Calculated results with some random noise added

- HfSiO4 (hafnium silicate) (#141), Zn diffusing interstitially, zircon-type, q=+2: approximate r2SCAN energy barrier for migration along [0 0 1] 0.53 eV
- rutile (titanium dioxide), H at an interstitial site neighboring a substitutional Nb impurity at the Ti site (H(i)–Nb(Ti)): approximate HSE06 (remark: sensitive to the host's soft mode) complex binding energy (neutral pair from neutral constituents, isolated defects minus complex) 0.16 eV
- baddeleyite-type hafnium oxide, O vacancy neighboring a substitutional Sn impurity at the Hf site (V(O)–Sn(Hf)): approximate HSE06 (0/-) thermodynamic transition level below the conduction band edge 0.59 eV
- beta-gallium oxide, O vacancy neighboring a substitutional Zr impurity at the Ga site (V(O)–Zr(Ga)): approximate HSE06 (+/0) thermodynamic transition level above the valence band edge 4.37 eV
- α-quartz germanium dioxide (#152), substitutional Hf impurity at the Ge site neighboring a substitutional Hf impurity at the Ge site (Hf(Ge)–Hf(Ge)): approximate HSE06 donor ionization energy (+/0) 4.24 eV
- CaF2 (calcium fluoride) (#225), Zn diffusing interstitially, fluorite-type, q=+2: approximate r2SCAN migration barrier for 3D percolation 2.45 eV
- HfZrO4 (HZO) (#7), substitutional Mg impurity at the Hf site neighboring a substitutional Mg impurity at the Hf site (Mg(Hf)–Mg(Hf)), ordered mixed crystal: approximate HSE06 (remark: the host may rearrange around Mg_Hf–Mg_Hf(0); the host may rearrange around Mg_Hf(0)) complex binding energy (neutral pair from neutral constituents, isolated defects minus complex) 1.89 eV
- wurtzite gallium nitride, substitutional Sn impurity at the Ga site neighboring a substitutional C impurity at the N site (Sn(Ga)–C(N)): approximate HSE06 complex binding energy (C(N)[0] + Sn(Ga)[+] → (C(N)-Sn(Ga))[+], isolated defects minus complex) 0.49 eV
- cubic diamond (carbon), H at an interstitial site neighboring a substitutional N dopant (H(i)–N(C)): approximate HSE06 complex binding energy (neutral pair from neutral constituents, isolated defects minus complex) 3.96 eV
- c-indium oxide, substitutional W impurity at the In site neighboring a substitutional C impurity at the O site (W(In)–C(O)): approximate HSE06 (remark: C_O–W_In(+6) has rearranged away from the named sites; the host may rearrange around C_O–W_In(+6); C_O–W_In(+6) may not be converged; the host may rearrange around C_O(+4); a level of C_O–W_In may be missing) complex binding energy (C(O)[4+] + W(In)[3+] + e⁻ → (C(O)-W(In))[6+], isolated defects minus complex) -2.33 eV
- WSe2 (tungsten diselenide) (#194), K diffusing interstitially, bulk 2H, q=+1: approximate HSE06 (remark: r2SCAN's barrier changed by -0.31 eV from the smaller supercell to the larger, so it may not be converged in the cell's size) barrier to migration along the (0 0 1) plane 1.63 eV
- 4H-silicon carbide (#186), F at an interstitial site neighboring a substitutional S impurity at the C site (F(i)–S(C)): approximate HSE06 (0/-) thermodynamic transition level below the conduction band edge -0.3 eV
- h-boron nitride (#194), B vacancy neighboring N on the B site (V(B)–N(B)): approximate HSE06 (remark: v_B can rearrange into a lower defect) complex binding energy (N(B)[+] + V(B)[0] → (N(B)-V(B))[+], isolated defects minus complex) 2.65 eV
- Y3Al5O12 (YAG) (#230), Li diffusing interstitially, garnet, q=+1: approximate HSE06 migration barrier for 3D percolation 0.4 eV
- α-alumina (#167), substitutional Y impurity at the Al site neighboring a substitutional Hf impurity at the Al site (Y(Al)–Hf(Al)): approximate HSE06 (remark: some electrons of Hf_Al–Y_Al(-2) may be the host's own; some electrons of Hf_Al(-2) may be the host's own) complex binding energy (Hf(Al)[2-] + Y(Al)[0] → (Hf(Al)-Y(Al))[2-], isolated defects minus complex) 0.82 eV
- diamond cubic Si (Fd-3m), C on Si's site next to C on Si's site: approximate HSE06 complex binding energy (C(Si)[0] + C(Si)[0] → (C(Si)-C(Si))[0], isolated defects minus complex) -1.53 eV